# Learned estimates of DFT results for possibly hypothetical materials (not simulated directly)

[ML-DFT (r2SCAN)] CaAu5 in contact with SiGe(110): interface energy = 0.3 J/m²
[ML-r²SCAN+rVV10] tetragonal BaLiN (space group No. 123): predicted band gap = 0.0 eV
[ML-r²SCAN+rVV10] melt-quenched amorphous Zn0.42Sb0.2Se0.26S0.12 (remark: a learned potential made the glass): Young's modulus = 43 GPa
[ML-DFT (r2SCAN)] W3Nb/a-ZrO2 (remark: a learned potential made the glass): unrelaxed work of separation = 3.3 J/m²
[ML-DFT (r2SCAN)] orthorhombic SnTh4HfO12 (space group No. 35), calculated at 300 K: isotopically pure lattice thermal conductivity = 4 W/(m K)
[ML-DFT (r2SCAN)] tetragonal Ta4Si5Mo (space group No. 123): plasma frequency = 5.3 eV
[ML-r²SCAN+rVV10 with HSE06 band edges] PtGeSe(100) on top of Ge(100), fit 2: valence offset (film less substrate) = -0.7 eV
[ML-r²SCAN with HSE06's shift] melt-quenched amorphous ZrLaMgOxNy (Zr:La:Mg = 56:24:20, O:N = 50:50) (remark: a learned potential made the glass; this method failed a lab check): predicted Tauc gap = 3.0 eV
[ML-DFT (r2SCAN)] Pd5Zn (space group C2/m): formation energy = -0.2 eV per atom
[ML-r²SCAN+rVV10] monoclinic Sn2P2O7(001) surface (space group No. 14), from the bulk band edges: ionization energy = 6.3 eV
[ML-hybrid DFT (HSE06)] orthorhombic SrSbO2Cl (space group No. 63): predicted band gap = 4.1 eV
[ML-DFT (r2SCAN)] orthorhombic Ni3Ca2N2 (space group No. 64): formation energy = -0.6 eV per atom